Approximate values from a learned model for materials that may not exist (not simulated directly)

Calculations on tetragonal Ti₃Ni₄Sb₄ in I-42m with ML-r2SCAN meta-GGA yield a B of 126 GPa.